Surrogate-model predictions (not first-principles results)

Task: estimate the ML-r2SCAN with hybrid band edges result for the a-Si<sub>0.6</sub>Tb<sub>0.4</sub>S<sub>1.8</sub>/GaAs heterojunction (remark: a learned potential made the glass; this method failed a lab check; 4f levels left out).
Answer: conduction band offset (Si<sub>0.6</sub>Tb<sub>0.4</sub>S<sub>1.8</sub> relative to GaAs) 1.71 eV

Q: What does ML-HSE06 give for a nitrogen-on-boron antisite (N<sub>B</sub>) in Sc<sub>7</sub>BN<sub>8</sub> (Cm) (remark: further charges may be stable)?
A: The charge-state transition level (0/−) referenced to the VBM is 1.08 eV.

Q: What does ML-r2SCAN+rVV10 give for Sn<sub>35.01</sub>B<sub>3.98</sub>Ta<sub>0.8</sub>O<sub>24.69</sub>N<sub>35.53</sub> glass (remark: a learned potential made the glass)?
A: The formation energy E<sub>f</sub> is -0.78 eV/atom.

Q: What does ML-r2SCAN give for LaY<sub>3</sub>V<sub>4</sub>O<sub>16</sub> (C222)?
A: The electron effective mass m* is 1.31 m0.

Task: estimate the ML-r2SCAN result for V2Mo10In13 (I4/mmm).
Answer: predicted electronic band gap 0.00 eV

Q: What does ML-r2SCAN give for LaAuOSe (Cmme)?
A: The K<sub>0</sub> is 78 GPa.

Task: estimate the ML-HSE06 result for a nickel atom occupying a bismuth lattice site (Ni<sub>Bi</sub>) in BiBr<sub>3</sub> (R-3) (remark: further charges may be stable).
Answer: charge-state transition level (+/0) referenced to the VBM 0.26 eV

Q: What does ML-r2SCAN+rVV10 give for Cr(110) on RuO2(101) (rutile structure) (remark: this method failed a lab check)?
A: The W<sub>sep</sub> is 4.24 J/m².